# Learned estimates of DFT results for real and hypothetical materials

ML-RPBE gives the (112̄0) surface of InAgSi₂Se₆ (R3̄) a RPBE adsorption energy of H of 0.28 eV. an ML model of the study of adsorption in HSE06 (starting from r2SCAN's structures) predicts that the (11-20) surface of BaRa2Sr3Zn12N12 (R3) has a HSE06 adsorption energy of CO of -1.64 eV. ML-RPBE gives the (011) surface of AlIr₄Si₃ (Pm) a RPBE adsorption energy of H of -0.51 eV. an ML model of the study of adsorption in HSE06 (starting from r2SCAN's structures) predicts that the (112) surface of Ti5Ge2Si2 (Pnma) has a fluorine adsorption energy calculated with the HSE06 hybrid functional of -2.54 eV. ML-DFT-r2SCAN gives the (011) surface of Ni₅Si₂ (Cccm) an energy of adsorption of OOH (r²SCAN meta-GGA) of 2.98 eV. an ML model of the study of adsorption in HSE06+D4 (starting from r2SCAN's structures) predicts that the (110) surface of Mo2RhSi2 (Pnnm) has a hydrogen adsorption energy E_ads at the HSE06-D4 level of -0.77 eV. an ML model of the study of adsorption in HSE06+D4 (starting from r2SCAN+rVV10's structures) gives the (111) surface of RuAl (Pm-3m) a ΔE_ads(CO) at the HSE06-D4 level of -2.68 eV. an ML model of the study of adsorption in HSE06+D4 (starting from r2SCAN's structures) gives the (112) surface of Ba2PtSbN (P4/mmm) a hydrogen adsorption energy E_ads at the HSE06-D4 level of -0.46 eV. an ML model of the study of adsorption in HSE06+D4 (starting from r2SCAN+rVV10's structures) gives the (101̄4) surface of PaYTe₄ (R3̄m) a sulfur adsorption energy E_ads at the HSE06-D4 level of -0.43 eV. ML-DFT-r2SCAN predicts that the (111) surface of Sn₂Ag₆Mg (P4/mmm) has a ΔE_S* (r2SCAN) of -1.00 eV. an ML model of the study of adsorption in HSE06+D4 (starting from r2SCAN's structures) gives the (110) surface of Rh₅As₄ (I4/m) a hydrogen adsorption energy E_ads at the HSE06-D4 level of -0.18 eV. ML-RPBE gives the (111) surface of RhIrSb (F-43m) a CH₃ adsorption energy (RPBE) of 0.86 eV. ML-DFT-r2SCAN gives the (010) surface of Zn₅Sr₂Ra₃O₁₀ (P1̄) a ΔE_H* (r2SCAN) of -0.14 eV. an ML model of the study of adsorption in HSE06 (starting from r2SCAN's structures) predicts that the (101̄2) surface of NiLiS₂ (P3̄m1) has a HSE06 adsorption energy of OH of 0.96 eV. ML-RPBE predicts that the (40-1) surface of CsMgInAs2 (C2/m) has a RPBE adsorption energy of H of 0.59 eV. ML-RPBE predicts that the (201̄) surface of Al₃Pt₂Y (C2/m) has a CO adsorption energy (RPBE) of -0.94 eV. ML-RPBE gives the (001) surface of CuCsO (I4/mmm) a RPBE adsorption energy of N of 1.99 eV. ML-RPBE predicts that the (331) surface of In₃Cu₇Zn₈ (Cmmm) has a RPBE adsorption energy of N of 0.92 eV. ML-DFT-r2SCAN gives the (102) surface of InNi₃Si₂ (Pmc2₁) an energy of adsorption of CH₃ (r²SCAN meta-GGA) of 0.19 eV. an ML model of the study of adsorption in HSE06 (starting from r2SCAN's structures) predicts that the (010) surface of Pt₃Pd₃Rh₂ (Immm) has a hydrogen adsorption energy calculated with the HSE06 hybrid functional of -0.71 eV. an ML model of the study of adsorption in HSE06+D4 (starting from r2SCAN's structures) gives the (110) surface of Th₃Ge₂Br₁₀O₅ (Pmn2₁) a hydrogen adsorption energy E_ads at the HSE06-D4 level of 0.49 eV. ML-DFT-r2SCAN predicts that the (100) surface of AsTc₄ (Pnnm) has a ΔE_Cl* (r2SCAN) of -1.51 eV. ML-RPBE gives the (100) surface of TcScB₂ (Pnma) an OH adsorption energy (RPBE) of -1.82 eV. ML-BEEF-vdW, on RPBE's structures predicts that the (103) surface of MgFe5Rh6 (Immm) has an adsorption energy ΔE_H calculated with the BEEF-vdW functional of -0.53 eV.